Estimates for ideal, clean interfaces

{"formula": "I-42m Cu2ZnGeS4(001) on Pnna GeAsSe(001)", "xc": "surrogate r2SCAN+rVV10", "interface separation energy [J/m^2]": 0.5}
{"formula": "Nb2Se (100)/CaCd2Sb2 (01-11) junction", "xc": "surrogate r2SCAN+rVV10", "remark": "this method failed a lab check: work of separation", "interface separation energy [J/m^2]": 0.9}
{"formula": "V3Si (100)/CdTe (100) junction", "xc": "surrogate r2SCAN+rVV10", "remark": "this method failed a lab check: work of separation", "interface separation energy [J/m^2]": 1.99}
{"formula": "Pm-3m TmAu(110) on R-3m B6As(10-11)", "xc": "surrogate r2SCAN+rVV10", "remark": "this method failed a lab check: work of separation", "interface separation energy [J/m^2]": 2.78}